Crystal & Symmetry & Method & Second-order elastic constant C$_{11}$ [GPa] \\
\hline
C22H24Ca2N10O12S2 & P-1 & ML-r2SCAN+rVV10 & 33 \\
Ta3V12CuGe3Pt & P-4m2 & ML-DFT (r2SCAN) & 352 \\
Al$_2$NbPd$_9$ & P4/mmm & ML-DFT (r2SCAN) & 253 \\
LaZnGeSi2 & I4mm & ML-DFT (r2SCAN) & 122 \\
Ni$_4$Pt$_8$Sr & I4/mmm & ML-DFT (r2SCAN) & 302 \\
SSe$_2$Y$_6$ & P2$_1$/c & ML-DFT (r2SCAN) & 104 \\
AgAlMn$_2$S$_4$ & I$\bar{4}$2m & ML-DFT (r2SCAN) & 87 \\
AuGe$_2$Mg$_4$Y & R$\bar{3}$m & ML-DFT (r2SCAN) & 136 \\
K3NaSn2P4 & P-421m & ML-r2SCAN+rVV10 & 54 \\
AlRh$_4$Sc$_2$Ti & I4/mmm & ML-DFT (r2SCAN) & 266 \\
Co$_6$Ga$_4$Pd$_3$Sb$_2$ & Cccm & ML-DFT (r2SCAN) & 226 \\
Bi7Te3 & R3m & ML-r2SCAN+rVV10 & 68 \\